Surrogate-model predictions

Calculations on W on the Ga site paired with a Ga vacancy [0] in Ga2O3 (β-phase) with estimated r2SCAN yield a diffusion barrier of 3.18 eV.
With ML-predicted HSE06, we obtain for the As_O-V_Hf complex in monoclinic HfO2 [P21/c] (remark: shallow levels aren't counted) a -2/-3 charge-state transition energy above the VBM of 3.33 eV.
Calculations on carbon at an aluminum site paired with a Sb_Al substitution in sapphire (Al2O3) with ML-estimated HSE06 yield a neutral complex dissociation energy of 2.02 eV.
Calculations on C on Si's site next to Re on Si's site in 4H-SiC with surrogate HSE06 (remark: shallow levels aren't counted) yield a 0/-1 ionization level above the VBM of 2.68 eV.
Calculations on cobalt at an interstitial site adjacent to vanadium at an interstitial site in aluminum nitride (AlN) with ML-predicted HSE yield a binding energy (positive if they attract) (Co_i(0) + vanadium_i(0) → Co_i–vanadium_i(0)) of 1.18 eV.
Calculations on N migration by the vacancy mechanism in SiO2 [P3221] (α-quartz, on O's site, paired with a vacancy of O, charge 0) with ML-predicted r2SCAN yield a kinetic barrier to long-range diffusion of 4.39 eV.
Calculations on chlorine at an oxygen site paired with tungsten in place of one zirconium atom in monoclinic ZrO2 with ML-estimated HSE06 yield a binding energy when E_F lies at mid-gap of -0.18 eV.
Calculations on gold in place of one silicon atom paired with palladium at a silicon site in silicon with surrogate HSE06 yield a Fermi-level-dependent binding energy at the valence band's top of 1.24 eV.